Surrogate-model predictions

formula, method, remark, W_sep [J/m2]
TbMg(100) (Pm-3m) deposited on MgIn2S4(100) (Fd-3m), ML-estimated r2SCAN+rVV10, this method failed a lab check: work of separation, 3.53
Fm-3m LaP(100) on Fd-3m C(110), ML-estimated r2SCAN+rVV10, -, 1.86
Li3Sb(100) (Fm-3m) deposited on Rb2HgO2(001) (I4/mmm), ML-estimated r2SCAN+rVV10, -, 0.87
R-3c Ga2O3(0001) on P-4m2 InGaAs2(001) [zincblende (100)], ML-estimated r2SCAN+rVV10, -, 1.16